Estimated by a model fitted to DFT

Crystal  Space group  Case  Theory  Result
α-Al2O3  -  complex of K substituting for Al and a single Si atom replacing Al at nearest-neighbour separation  ML-estimated HSE06  charge-neutral pair binding energy 7 eV
polar orthorhombic HfO2  Pca21  nearest-neighbour pair of N on the O sublattice and one N atom in place of a host O atom  estimated HSE06  binding energy (positive if they attract) (Fermi level at the host's own trapped hole's level) -3.23 eV
monoclinic ZrO2  -  In on Zr's site next to interstitial Cu  ML-HSE06  complex binding energy for total charge +2 0.78 eV